Task: estimate the ML-HSE06+SOC result for an Al0.125Ga0.875As0.375Sb0.625/Ge0.875Sn0.125 heterostructure, (110) orientation, at the in-plane lattice constant of Ge (remark: this method failed a lab check).
Answer: ΔEc (second layer relative to the first layer) -0.24 eV

Q: What does ML-HSE06+SOC give for a Si0.75Ge0.21875Sn0.03125/Si0.34375Ge0.65625 heterostructure, (001) orientation, at the in-plane lattice constant of Ge (remark: this method failed a lab check)?
A: The ΔEc (second layer relative to the first layer) is 0.35 eV.

Task: estimate the ML-HSE06+SOC result for an Al0.0625Ga0.9375As0.5625Sb0.4375/AlSb heterostructure, (110) orientation, at the in-plane lattice constant of InP (remark: this method failed a lab check).
Answer: ΔEc (second layer relative to the first layer) 0.27 eV

Q: What does ML-HSE06+SOC give for a MgS0.6875Se0.3125/MgS0.875Te0.125 heterostructure, (001) orientation, at the in-plane lattice constant of GaAs (remark: this method failed a lab check)?
A: The ΔEc (second layer relative to the first layer) is 0.03 eV.

Q: What does ML-HSE06+SOC give for a ZnTe/Zn0.5625Mg0.4375Te heterostructure, (001) orientation, at the in-plane lattice constant of In0.625Al0.375As (remark: this method failed a lab check)?
A: The ΔEc (second layer relative to the first layer) is -0.03 eV.

Task: estimate the ML-HSE06+SOC result for a Si0.09375Ge0.8125Sn0.09375/Si0.71875Ge0.28125 heterostructure, (110) orientation, at the in-plane lattice constant of GaAs (remark: this method failed a lab check).
Answer: ΔEc (second layer relative to the first layer) -0.18 eV

Q: What does ML-HSE06+SOC give for an InAs0.9375P0.0625/Al0.75Ga0.25As0.5625Sb0.4375 heterostructure, (001) orientation, at the in-plane lattice constant of InP (remark: this method failed a lab check)?
A: The ΔEc (second layer relative to the first layer) is 1.11 eV.

Q: What does ML-HSE06+SOC give for an Al0.125Ga0.875As/ZnTe heterostructure, (110) orientation, at the in-plane lattice constant of GaSb (remark: this method failed a lab check)?
A: The ΔEc (second layer relative to the first layer) is 1.47 eV.